Machine-learning estimates, not calculations

Task: estimate the ML-predicted r²SCAN+rVV10 result for CuRhO2(10-14) with a La3TaO7(110) overlayer.
Answer: work of separation W_sep 1.73 J/m2

Q: What does ML-predicted r²SCAN+rVV10 give for P63/mcm Y5Ge3(0001) on P63/mmc Ti2AlC(0001)?
A: The work of separation W_sep is 3.27 J/m2.

Q: What does ML-predicted r²SCAN+rVV10 give for AlAs(110) with an YPt3(111) overlayer (remark: this method failed a lab check: work of separation)?
A: The work of separation W_sep is 2.05 J/m2.

Task: estimate the ML-predicted r²SCAN+rVV10 result for CaGe2O5(010) with a HfIr3(100) overlayer (remark: this method failed a lab check: work of separation).
Answer: work of separation W_sep 1.83 J/m2

Task: estimate the ML-predicted r²SCAN+rVV10 result for Nb2C(100) with a Ta5B6(010) overlayer.
Answer: work of separation W_sep 4.4 J/m2

Task: estimate the ML-predicted r²SCAN+rVV10 result for Bi2GeO5(110) with a SrMoO4(001) overlayer.
Answer: work of separation W_sep 0.65 J/m2

Task: estimate the ML-predicted r²SCAN+rVV10 result for MgCu2(100) with a Ti6O(10-10) overlayer.
Answer: work of separation W_sep 3.63 J/m2

Q: What does ML-predicted r²SCAN+rVV10 give for Pd(111) on Si-ended RuSi(111) (caesium chloride structure) (remark: this method has passed no lab check, and failed one on pairs that react)?
A: The work of separation W_sep is 4.29 J/m2.

Task: estimate the ML-predicted r²SCAN+rVV10 result for cubic GaN(110) with a HfN(100) overlayer (remark: this method failed a lab check: work of separation).
Answer: work of separation W_sep 2.7 J/m2

Task: estimate the ML-predicted r²SCAN+rVV10 result for YPt2(111) with an Au(100) overlayer.
Answer: work of separation W_sep 3.34 J/m2

Task: estimate the ML-predicted r²SCAN+rVV10 result for R-3c Ti2O3(11-20) on Fdd2 Y3Ge5(010).
Answer: work of separation W_sep 1.3 J/m2

Q: What does ML-predicted r²SCAN+rVV10 give for Na2Se(111) with an YCu5(10-10) overlayer (remark: this method failed a lab check: work of separation)?
A: The work of separation W_sep is 0.7 J/m2.

Task: estimate the ML-predicted r²SCAN+rVV10 result for KLaO2(0001) with a ScS(100) overlayer (remark: this method failed a lab check: work of separation).
Answer: work of separation W_sep 0.23 J/m2

Task: estimate the ML-predicted r²SCAN+rVV10 result for Al(110) with a Mo2GaC(0001) overlayer.
Answer: work of separation W_sep 4 J/m2

Task: estimate the ML-predicted r²SCAN+rVV10 result for Ag2GeS3(100) with a CaCrO4(101) overlayer.
Answer: work of separation W_sep 0.33 J/m2

Task: estimate the ML-predicted r²SCAN+rVV10 result for InGaP2(112) [zincblende (110)] with a Ni3S2(01-12) overlayer (remark: this method failed a lab check: work of separation).
Answer: work of separation W_sep 1.83 J/m2